Read every value below as a machine-learned estimate of what the stated method would give, not as a calculation or measurement. Some random noise has been added.

Result for Sb(0001) bonded to MnP-structured NiGe(011) with an amount of F equivalent to 0.56 ML in between (remark: this method has passed no lab check, and failed one on pairs that react), ML-predicted r2SCAN+rVV10 level, relaxed separation work (lower of the values for leaving the impurity on the film or on the substrate): 0.60 J m⁻².
Applied to Sb on O's site next to interstitial Pt in rhombohedral LaAlO3 (R-3c), ML-predicted HSE06 gives the complex binding energy for neutral pair from neutral constituents (isolated defects minus complex) as 3.80 eV.
The predicted cluster binding energy (isolated neutral vacancy and dopants minus the neutral cluster) for a monovacancy with four Si substituted in its first shell in diamond-cubic Ge, using ML-predicted HSE06, is about 0.28 eV.
Based on ML-predicted HSE06, the binding energy of the complex (neutral defects, positive = bound) for the P-Co pair (P_Ge–Co_Ge) in α-Ge is estimated at 1.62 eV.
ML-predicted HSE06 binding energy (positive if they attract) (between neutral defects) for the Ag interstitial paired with the N interstitial (Agᵢ–Nᵢ) in zinc-blende SiGe (F4̄3m, modeled as an ordered alloy): 1.5 eV.
The ML-predicted HSE06 number for the total complex binding energy (summed formation energies of the neutral constituents minus that of the neutral cluster) of a vacancy whose nearest neighbours include one Mg and three C in diamond-cubic Ge (Fd-3m) is 2.8 eV.
Estimated binding energy of the complex for neutral defects (energy released on pairing) for the sodium–nickel complex (Na(Sn)–Ni(Sn)) in rutile tin dioxide (P4₂/mnm) (ML-predicted HSE06): about 1.0 eV.
The ML-predicted HSE06 functional places the binding energy (positive if they attract) (between neutral defects) for a nickel–palladium defect pair (Ni_i–Pd_i) in o-hafnium dioxide (Pca21) at 0.9 eV.
Entry for an extra W atom between lattice sites at the buried interface of YPd₃-covered Si(100) (remark: an idealized interface): ML-predicted r2SCAN segregation energy per atom (most stable interface position minus a position inside the semiconductor) = -2.7 eV.
When La(001) bonded to B-terminated aluminium diboride-structured TiB₂(0001) with N at a coverage of 1.29 ML in between (remark: not checked against measurements) is treated with ML-predicted r2SCAN, the relaxed interfacial work of separation is 1.0 J m⁻².
